# Values estimated by a neural network for real and hypothetical materials

Compound; Space group; Functional; Remark; Result
CuRb₂Cl₃; Pnma, No. 62; ML-r2SCAN+rVV10; -; E_form -1.75 eV/atom
melt-quenched amorphous (Al₂O₃)₀.₃₄₁(La₂O₃)₀.₂₈₅(SiO₂)₀.₃₇₄; -; ML-r2SCAN+rVV10; a learned potential made the glass; mass density 4.30 g/cc
a-Hf₀.₆Ge₀.₄O₂ on top of ML MoS₂; -; ML-r2SCAN with hybrid band edges; "a learned potential made the glass; this method failed a lab check"; electron tunneling barrier 1.69 eV
In2AlSe4; I-42m; ML-HSE06; -; predicted band gap Eg 0.00 eV
MgSe/Al₀.₃₇₅In₀.₆₂₅P grown on InP₀.₅₆₂₅Sb₀.₄₃₇₅(001); -; ML-HSE06+SOC; this method failed a lab check; CBO (In₀.₆₂₅Al₀.₃₇₅P − MgSe) -0.43 eV
CsS(011) with a LiF(100) overlayer; -; ML-r2SCAN+rVV10; this method failed a lab check; ideal work of separation (W_sep) 0.17 J m-2
melt-quenched amorphous La₅₇Ge₁₁Te₃₂ (at.%); -; ML-r2SCAN+rVV10; a learned potential made the glass; mass density 6.20 g/cc
Sr₄GeP₄; P4̄3n, No. 218; ML-r2SCAN+rVV10; -; lattice contribution to the thermal conductivity at 300 K (directional average, single isotope per element, r2SCAN + BTE) 3.4 W/(m K)